Estimates from a network trained on simulations for known or invented materials (not calculations):

According to ML-r2SCAN+rVV10 shifted to the HSE06 gap, AgBiTeS in R3m, rhombohedral has an efficiency of an ideal solar cell 0.5 μm thick by direct absorption of 21 %.
According to ML-r2SCAN+U shifted to the HSE06 gap, LiTi(SO₄)(OH) in P1̄, triclinic has an efficiency of an ideal solar cell 0.5 μm thick by direct absorption of 0 %.